Compound; Space group; Theory; Estimated energy gap [eV]
Cl₆Mg₄S₅; P1̄; ML-DFT-HSE06; 3.5
Sb₂Se₃SiTe₃Ti; Cc; ML-GW (G₀W₀@r2SCAN); 0.9
BeGa₂GeP₄; Pc; ML-DFT-HSE06; 1.7
Ac₂O₄Sr; P1̄; ML-DD-r2SCANH with spin-orbit coupling; 5.4
BrScSe; Pmmn; ML-DFT-HSE06; 2.4
Ir2ThS4; C2/m; ML-DFT-HSE06; 0.9
Lu2Zn2GaPdF16; P1; ML-DD-r2SCANH; 5.3
Bi₂GaNiO₆; R3; ML-DFT-HSE06; 0.7
Cr₂IrSe₅; C2/c; ML-DFT-HSE06; 0.2
Be₂GaLiTe₄; Pmn2₁; ML-DD-RSH-CAM with spin-orbit coupling; 2.2
Ag₁₄Br₂₀INa₃Sr; Cm; ML-DFT-HSE06; 1.9
Ag₂Be₃In₃NaO₉; C222₁; ML-DFT-HSE06; 2.2